Values estimated by a neural network for real and hypothetical materials

Li2GaFeS4 (space group I-4, no. 82), V_Fe center by ML-r2SCAN with HSE06 band edges (remark: further charges may be stable) -> ε(0/−) − Ev 1.6 eV
RaNaNbCu2O5 (space group P2_1/m, no. 11), O_i center by ML-HSE06 hybrid DFT (remark: further charges may be stable) -> ε(0/−) − Ev 1.0 eV
YN (space group Fm-3m, no. 225), N_i center by ML-r2SCAN with HSE06 band edges (remark: further charges may be stable) -> ε(0/−) − Ev 0.8 eV
Mg2VN3 (space group Cmc2_1, no. 36), Si_N center by ML-HSE06 hybrid DFT (remark: further charges may be stable) -> ε(0/−) − Ev 2.2 eV
Cu2SnGeS4 (space group Pmn21), S vacancy by ML-DD-RSH-CAM (remark: further charges may be stable) -> ε(0/−) − Ev 1.5 eV
Pb2(SeO4)F2 (space group C2/c, no. 15), O_F center by ML-r2SCAN with HSE06 band edges (remark: further charges may be stable) -> ε(0/−) − Ev 0.9 eV
Ca3P6O6N8 (space group P-3, no. 147), N_O center by ML-HSE06 hybrid DFT (remark: further charges may be stable) -> ε(0/−) − Ev 1.2 eV
Cu2CdSnSe2S2 (space group Fmm2, no. 42), Li_Cd center by ML-r2SCAN with HSE06 band edges (remark: further charges may be stable) -> ε(0/−) − Ev 0.0 eV